At the ML-r2SCAN0 level, orthorhombic Ti7Ba3H2O17 (space group P2_12_12_1, No. 19) shows an ε∞ of 4.22.
At the ML-PBEsol level, tetragonal Au2PdIn3Ca12 (space group I4/mmm, No. 139) shows a shear modulus of 16.4 GPa.
According to ML-r²SCAN, LiMgTi3N4 (space group Cmmm) has a shear modulus of 160 GPa.
At the ML-r²SCAN level, a neutral missing Sr atom in tetragonal ZnMg2Sr3 (space group P4/mmm, No. 123) (strontium-rich environment) shows a defect formation enthalpy ΔHf of 1.49 eV.
According to ML-PBEsol, monoclinic Th3Cs2S6(20-1) (space group C2/m, No. 12) has a surface energy per unit area of 0.30 J/m2.
According to ML-HSE06, non-crystalline Se92Sb8 (remark: a learned potential made the glass) has an estimated band gap excluding tail states of 1.93 eV.
At the ML-r2SCAN+U level, trigonal Cr3Y3TeS2O18 (space group P-31c, No. 163) shows a bulk elastic modulus of 153 GPa.
According to ML-r2SCAN+U, monoclinic Ta4Cu2O11 (space group Cc, No. 9) has an effective hole mass of 6.4 m₀.
According to ML-r²SCAN, monoclinic Ca6Si3Te2O18 (space group C2/c, No. 15) has an estimated bandgap of 3.89 eV.
According to ML-r²SCAN, a neutral missing O atom in cubic Hf4SrBa3O12 (space group Im-3m, No. 229) (oxygen-rich environment) has a defect formation enthalpy ΔHf of 7.08 eV.
According to an ML model of a dielectric-dependent hybrid + SOC, AgNbO3/LaScO3 on PbSnO3(001) (remark: this method failed a lab check) has a valence-band edge of AgNbO3 above that of LaScO3 of 0.89 eV.
According to ML-r2SCAN+rVV10, YOF(0001) (R-3m) covered by GeSe(100) (Pnma) (remark: this method failed a lab check) has an interface separation energy of 0.29 J/m2.
According to ML-PBEsol, MnRu4Ga3 (space group I4/mmm) has a bulk resistivity at room temperature of 24.4 μΩ·cm.
At the ML-r²SCAN level, a neutral Bi vacancy in Ca5Au2Bi (space group I4/mcm) (Bi-rich) shows a defect formation enthalpy ΔHf of 3.20 eV.
According to ML-HSEsol, Zn2Sn2As3N (space group C2) has an estimated bandgap of 0.32 eV.
According to ML-r2SCAN+U, monoclinic Bi2Fe4Mn3O13 (space group P2/c, No. 13) has an estimated bandgap of 1.02 eV.
According to ML-r2SCAN with HSE06's shift, non-crystalline SiO2-HfO2-Nb2O5-Al2O3 (27.5 mol% HfO2, 12.6 mol% Nb2O5 and 7.2 mol% Al2O3, balance SiO2) (remark: a learned potential made the glass; this method failed a lab check) has an estimated Tauc gap of 4.64 eV.
According to ML-r2SCAN+rVV10 with HSE06 band edges, a CsICl2(11-20) (R-3m)/Ba2CaWO6(110) (I4/m) heterostructure has a valence-band edge of CsICl2 above that of Ba2CaWO6 of 0.39 eV.
According to ML-r2SCAN+rVV10 with HSE06 band edges, a TiCoSb(110) (F-43m)/Cu2ZnSnS4(100) (I-4) heterostructure has a valence-band edge of TiCoSb above that of Cu2ZnSnS4 of 0.03 eV.
At the ML-r²SCAN level, MnAl on top of a-HfO2 (remark: a learned potential made the glass) shows a work of separation with slabs frozen at the interface geometry of 1.99 J/m2.
At the ML-r²SCAN level, Ir and Zn on each other's sites in ZnIr3 (space group Pm-3m) (charge: 0) shows a defect formation energy E_form of a closely spaced antisite pair of 0.25 eV.
According to ML-r²SCAN, monoclinic CaAlF5 (calcium pentafluoroaluminate) (space group C2/c, No. 15) has an isotopically pure average lattice thermal conductivity at room temperature (r2SCAN, BTE) of 4.4 W/m-K.
According to ML-r2SCAN+rVV10, trigonal TiYSbO6 (space group P-31c, No. 163) has a shear modulus of 77 GPa.
According to an ML model of the study of a defect (r2SCAN+rVV10, against HSE06's band edges), a Sb atom occupying a Se lattice site in rhombohedral Mg4Se3S (space group R3m, No. 160) (remark: further charges may be stable) has a defect formation energy (DFE) with EF at the center of the band gap, under defect-favoring growth conditions of 1.63 eV.
At the ML-r2SCAN+rVV10 level, monoclinic C8H6CuN8(110) (space group C2/c, No. 15) shows an ionization potential of 6.36 eV.
According to ML-r2SCAN+rVV10, Li2CaGeO4 (space group I-42m) has a shear modulus of 53 GPa.
According to ML-r2SCAN+rVV10, the AgTe homobilayer (remark: this method failed a lab check) has a separation work of 0.366 J/m2.
According to ML-r²SCAN, hexagonal TiTl2Ge3O9 (space group P6_3/m, No. 176) has an effective hole mass of 1.66 m₀.
At the ML-r2SCANh level, orthorhombic Ni3Hf8Ra3O25 (space group Pmm2, No. 25) shows an ε∞ of 5.22.
At the ML-HSE06 level, orthorhombic Tl2LuYO6(110) (space group Pccm, No. 49) (from the bulk band edges) shows an ionization potential of 6.60 eV.
At the ML-r2SCAN+rVV10 level, monoclinic C6H16Br2P2O3 (space group P2_1, No. 4) shows an effective hole mass of 11.3 m₀.
At the ML-r²SCAN level, Er5Ga3 deposited on 6H-SiC(0001) shows an interfacial energy of 1.27 J/m2.